Source of all values: a machine-learned model estimating the named method's output, not calculations or measurements. Some random noise has been added.

For the Fe-Mn pair (Fe_Si–Mn_Si) in Si, the association energy (energy cost of separating the pair) for neutral pair from neutral constituents expected from ML-predicted hybrid DFT (HSE06) is 1.53 eV.
Next is a vanadium interstitial defect next to a substitutional Ta dopant in diamond-cubic Ge, where ML-predicted hybrid DFT (HSE06) puts the association energy (positive if bound) for neutral defects at 1.6 eV.
As for Fe at an interstitial site held at the dopant-decorated vacancy Ga4V in silicon-I, the sequential binding energy (energy with which the preformed neutral cluster holds one further neutral interstitial) with ML-predicted hybrid DFT (HSE06) comes out at 2.0 eV.
System: a vacant site bordered by two Te and one In in substitutional positions in diamond-cubic Ge (Fd-3m); functional: ML-predicted hybrid DFT (HSE06); total neutral-cluster binding energy: 5.61 eV.
According to ML-predicted hybrid DFT (HSE06), the binding energy (positive if they attract) (between neutral defects) for a substitutional hydrogen impurity neighboring a chlorine interstitial defect in Si equals 3.21 eV.
In the ML-predicted hybrid DFT (HSE06) description of diamond-cubic Ge (Fd-3m) containing the Cu_i defect attached to a vacancy decorated with four P on adjacent substitutional sites (remark: all defects neutral), the interstitial trapping energy is 3.5 eV.
If you need the complex binding energy for neutral defects (positive means attraction) for As_Ge–Zr_Ge in diamond-cubic Ge (Fd-3m, no. 227), ML-predicted hybrid DFT (HSE06) gives 1.0 eV.
According to ML-predicted hybrid DFT (HSE06), the binding energy (neutral defects, isolated defects minus complex) for Pt replacing Ge next to F replacing Ge in zinc-blende SiGe (alloy in an ordered configuration) equals 1.2 eV.
The predicted E$_{b}$ for neutral defects (energy cost of separating the pair) for a pair made of a Pt interstitial defect and Ga at the Si position in zinc-blende GeSi (an ordered alloy), using ML-predicted hybrid DFT (HSE06), is 1.1 eV.
The ML-predicted hybrid DFT (HSE06) data give the pair binding energy for neutral pair from neutral constituents (isolated defects minus complex) for Nbᵢ-S_Si in Si-I as 1.24 eV.
As for zinc in an interstitial position neighboring a substitutional vanadium atom in Si (elemental silicon), the E_bind (energy cost of separating the pair) for neutral defects with ML-predicted hybrid DFT (HSE06) comes out at 1.83 eV.
Within ML-predicted hybrid DFT (HSE06), the total association energy (energy released when the vacancy and all dopants come together, all species neutral) for a monovacancy with two C and two Ga substituted in its first shell in diamond-cubic Ge (Fd-3m, no. 227) comes to 1.0 eV.
